Predictions of a model fitted to DFT for materials that may not exist (not first-principles results)

1. Y-Au-In compound Y3Au2In7 [#166]: ML-r²SCAN universal elastic anisotropy index 0.181
2. hafnium zirconium phosphide (Hf3ZrP4) [#156]: ML-r²SCAN universal elastic anisotropy index 0.71
3. Al-Ce-In compound Al9CeIn2 [#123]: ML-r²SCAN universal elastic anisotropy index 0.208
4. ruthenium thallium selenide (Ru3Tl2Se2) [#166]: ML-r²SCAN universal elastic anisotropy index 0.53
5. La2HfPt4Si3 [P-4m2]: ML-r²SCAN universal elastic anisotropy index 1.01
6. CuZnIn4S8 [R3m]: ML-r²SCAN universal elastic anisotropy index 1.15
7. AlCaSeO6 [#163]: ML-r²SCAN universal elastic anisotropy index 0.86
8. Hf-Y-Pd-Cu compound HfYPdCu [#38]: ML-r²SCAN universal elastic anisotropy index 1.44
9. Nd-Cr-Sn compound NdCrSn [#194]: ML-r²SCAN universal elastic anisotropy index 0.37
10. yttrium copper magnesium arsenide (YCu2MgAs2) [#164]: ML-r²SCAN universal elastic anisotropy index 2.14
11. iridium nickel bromide (Ir6NiBr10) [#2]: ML-r²SCAN+rVV10 universal elastic anisotropy index 1.83
12. Au3Zn2SbO8 [#166]: ML-r²SCAN+U universal elastic anisotropy index 4.0